A fitted model's guesses for real and hypothetical materials

Within ML-r2SCAN, the (110) surface of MgGa2SnN4 in I-42m is found to have an ionization potential of 5.49 eV.
Within ML-r²SCAN+rVV10, the KAgTeSbS<sub>4</sub>(100) surface in I-4, #82 is found to have an ionization potential of 5.13 eV.
the Sr<sub>2</sub>GeO<sub>3</sub>(001) surface in Pbca, #61 was studied in ML-r2SCAN, where its ionization potential equals 3.81 eV.
the LaBi<sub>2</sub>SbS<sub>6</sub>(001) surface in P2<sub>1</sub>/m, #11 was studied in ML-r²SCAN+rVV10, where its ionization potential equals 6.03 eV.
Within ML-r2SCAN, the ScVO<sub>4</sub>(110) surface in P2/c, #13 is found to have an ionization potential of 7.80 eV.
Within ML-r2SCAN, the LiFeP<sub>2</sub>O<sub>7</sub>(01-2) surface in P1, #1 is found to have an ionization potential of 7.16 eV.
Within ML-r²SCAN+U, the Cu<sub>2</sub>O(001) surface in Cccm, #66 is found to have an ionization potential of 5.22 eV.
the K<sub>3</sub>SbSe<sub>3</sub>(211) surface in P2<sub>1</sub>3, #198 was studied in ML-r2SCAN, where its ionization potential equals 3.87 eV.